Estimated by a model fitted to DFT

rutile tin dioxide, W diffusing interstitially, charge state +2 by surrogate hybrid DFT (HSE06) => migration barrier 1.45 eV
3C-silicon carbide, V_{C}-mediated Ti_{C} diffusion, charge state +2 by surrogate DFT (r2SCAN) => migration barrier 5.97 eV
bixbyite scandia, V_{Sc}-mediated B_{Sc} diffusion, charge state -3 by estimated DFT (r2SCAN) => migration barrier 2.14 eV
α-quartz germania, Fe diffusing interstitially, charge state 0 by ML-estimated DFT (r2SCAN) => migration barrier 0.37 eV
ZnTe (zinc telluride), V_{Zn}-mediated Be_{Zn} diffusion, charge state -2 by estimated DFT (r2SCAN) => migration barrier 1.42 eV
AlAs (aluminum arsenide), B diffusing interstitially, charge state +3 by ML-estimated hybrid DFT (HSE06) => migration barrier 0.77 eV
InP (indium phosphide), Cr diffusing interstitially, charge state +2 by ML-estimated DFT (r2SCAN) => migration barrier 1.01 eV
rhombohedral lithium tantalate, Co diffusing interstitially, charge state 0 by ML-predicted DFT (r2SCAN) => migration barrier 0.78 eV
WS2 (P63/mmc), Mo migration by the interstitial mechanism, bulk 2H, charge 0 by surrogate DFT (r2SCAN) => migration barrier 1.25 eV
TiN (titanium nitride), vacancy-mediated vanadium diffusion on the N sublattice by surrogate DFT (r2SCAN) => migration barrier 3.67 eV
diamond-cubic carbon, V_{C}-mediated Ag_{C} diffusion, charge state -1 by ML-estimated DFT (r2SCAN) => migration barrier 9.53 eV
CdTe (F-43m), He migration by the interstitial mechanism, zinc-blende, charge 0 by surrogate DFT (r2SCAN) => migration barrier 0.6 eV